Surrogate-model predictions

ML-HSE06 run on α-Al2O3, vacant Al site directly beside a single Cu interstitial (remark: shallow levels aren't counted) finished: ε(+1/0) referenced to the valence band edge = 1.1 eV
ML-estimated HSE06 run on β-Ga2O3, Ca on Ga's site next to Y on Ga's site (remark: shallow levels aren't counted) finished: thermodynamic +1/0 level above the valence band = 0.55 eV
estimated HSE06 run on 4H-SiC, O on C's site next to Sc on Si's site (remark: shallow levels aren't counted) finished: transition level above valence band (+1/0) = 2.52 eV
surrogate HSE06 run on C [Fd-3m], Si_C-N_i pair (remark: shallow levels aren't counted) finished: 0/-1 charge-state transition energy above the VBM = 3.1 eV
ML-predicted HSE06 run on baddeleyite (ZrO2), nearest-neighbour configuration of a single Si atom replacing O and Cl occupying one O site (remark: shallow levels aren't counted) finished: E(+5/+3) − E_VBM = 2.64 eV
surrogate HSE06 run on diamond cubic Si, Ba-on-Si substitution paired with a single In atom replacing Si at nearest-neighbour distance (remark: shallow levels aren't counted) finished: energy of the +1/0 transition above the valence band top = 0.51 eV
ML-estimated HSE06 run on rutile SnO2, As_O-Ta_Sn complex (remark: shallow levels aren't counted) finished: location of ε(+2/+1) above the valence band edge = 1.5 eV
ML-predicted HSE06 run on zinc-blende GaAs [F-43m], one W atom in place of a host Ga atom immediately neighbouring a single Ga atom replacing As (remark: shallow levels aren't counted) finished: transition level above valence band (+1/0) = 0.82 eV
estimated HSE06 run on rhombohedral LaAlO3, nearest-neighbour pair of a single Al vacancy and the Zn_La substitutional defect (remark: shallow levels aren't counted) finished: (+1/0) level measured from the valence band maximum = 0.7 eV
ML-HSE06 run on hafnon, HfSiO4, In_Si-V_Si complex (remark: shallow levels aren't counted) finished: transition level above valence band (+1/0) = 0.79 eV
surrogate HSE06 run on zinc-blende GaP [F-43m], Na at a site normally held by Ga and substitutional Zn on the Ga site side by side (remark: shallow levels aren't counted) finished: (-1/-2) level measured from the valence band maximum = 0.58 eV
ML-HSE06 run on α-GaN, one F atom in place of a host N atom paired with an interstitial Cr atom at nearest-neighbour distance (remark: shallow levels aren't counted) finished: (+5/+4) level measured from the valence band maximum = 0.01 eV